Machine-learning estimates, not calculations

4H-SiC (P63mc), first-neighbour pair formed by interstitial C and a single Sb atom replacing C / ML-HSE06 / binding energy (positive if they attract) (Sb_C(+1) + C_i(-2) → Sb_C–C_i(-1)) 1.38 eV
wurtzite AlN, first-neighbour pair formed by the Sn-on-Al substitution and B occupying one Al site / ML-HSE06 / binding energy (positive if they attract) (B_Al(0) + Sn_Al(+1) → B_Al–Sn_Al(+1)) 0.21 eV
tetragonal SrTiO3, Ca on Ti's site next to Mo on Ti's site / surrogate HSE06 / pair binding energy (Ca_Ti(-2) + Mo_Ti(0) → Ca_Ti–Mo_Ti(-2)) -0.09 eV
diamond cubic Si (No. 227), substitutional Sb impurity adjacent to the vanadium interstitial / ML-estimated hybrid DFT (HSE06) / association energy for Fermi energy at mid-gap (energy released on pairing) -0.2 eV
bixbyite In2O3, Fe atom occupying an In site next to a H_i interstitial / estimated HSE06 / binding energy (positive if they attract) (Fe_In(0) + H_i(+1) → Fe_In–H_i(+1)) 0.13 eV
crystalline InGaZnO4, with Ga and Zn ordered in rows, La occupying one Zn site immediately neighbouring one Ge atom in place of a host Ga atom / ML-predicted HSE06 / binding energy associated with Ge_Ga(+1) + La_Zn(+1) → Ge_Ga–La_Zn(+2) -0.24 eV
rutile GeO2, nearest-neighbour configuration of N substituting for O and the Cl_O substitutional defect / ML-predicted HSE06 / Fermi-level-dependent binding energy at mid-gap 0.31 eV
rutile TiO2 (P42/mnm), copper on the titanium site next to a lithium interstitial / ML-estimated HSE06 / binding energy when E_F lies at mid-gap 0.4 eV
corundum (Al2O3), Ga_Al-Cr_i complex / estimated HSE06 / binding energy (positive if they attract) (Ga_Al(0) + Cr_i(-1) → Ga_Al–Cr_i(-1)) 1.04 eV
β-Ga2O3, nearest-neighbor pair of interstitial F and Fe replacing a Ga atom / estimated HSE06 / binding energy (positive if they attract) (Fermi level at the host's own trapped hole's level) -0.03 eV
HfZrO4 (Pc), nearest-neighbour configuration of Cu substituting for Zr and a single Mg atom replacing Zr, an ordered alloy / ML-predicted HSE06 / binding energy (positive if they attract) (Cu_Zr(-1) + Mg_Zr(0) → Cu_Zr–Mg_Zr(-1)) 1.41 eV
bulk hexagonal BN, C_N-K_B complex / estimated HSE06 / binding energy of the neutral pair 1.8 eV
hexagonal GaN, 1NN complex of the P_Ga substitutional defect with the Hf_Ga substitutional defect / ML-estimated HSE06 / neutral binding energy 0.61 eV
cubic GaAs, La on Ga's site next to interstitial H / ML-HSE06 / binding energy (positive if they attract) (La_Ga(0) + H_i(-1) → La_Ga–H_i(-1)) 0.29 eV
monoclinic HfO2, first-neighbour pair formed by an extra Be atom between lattice sites and La at a site normally held by Hf / surrogate HSE06 / neutral complex dissociation energy 3.59 eV
monoclinic ZrO2, Ni_i defect as a nearest neighbour of the Ta_Zr substitutional defect / surrogate HSE06 / fixed-charge binding energy (q = +1) 0.22 eV